compound  space group  case  functional  remark  result
film of P$\bar{3}$m1 CaMg$_2$Sb$_2$(0001) on I$\bar{4}$2d CuInS$_2$(103)  -  -  ML-r2SCAN+rVV10 with HSE06 band edges  -  valence band offset ΔE$_v$ (positive if lower in CuInS$_2$) 0.56 eV
ML Bi$_2$Se$_3$/NbS$_2$ interface  -  -  ML-r2SCAN+rVV10 with HSE06 band edges  this method failed a lab check  barrier height Φ$_{Bn}$ 0.52 eV
Be$_2$SrAs$_2$  P$\bar{3}$m1, trigonal  antisite Sr on the As sublattice  ML-r2SCAN+rVV10 with HSE06 band edges  further charges may be stable  (0/+) thermodynamic transition level above the valence band edge 0.76 eV
ReB$_2$(11$\bar{2}$0) (rhenium diboride structure)/Ru(0001) interface  -  -  ML-r2SCAN+rVV10  this method failed a lab check  work of separation 5.52 J/m^2